A fitted model's guesses for materials that may not exist

H26C30S3Br3N5 (No. 15) by ML-HSE06 => estimated band gap 3.24 eV
Bi2Ac (No. 87) by ML-HSE06 => estimated band gap 0.00 eV
Ga3YO6 (No. 14) by ML-HSE06 => estimated band gap 4.81 eV
CoFeSr3O5 (No. 33) by ML-HSE06 => estimated band gap 2.84 eV
Cd4CuO5 (No. 14) by ML-G0W0 with spin-orbit coupling => estimated band gap 0.80 eV
Sc6Co8CuTe8Au (No. 134) by ML-HSE06 => estimated band gap 0.00 eV
PuCsTeO6 (No. 74) by ML-HSE06 => estimated band gap 2.42 eV
Sc2Ag2GeO6 (No. 12) by ML-HSE06 => estimated band gap 3.27 eV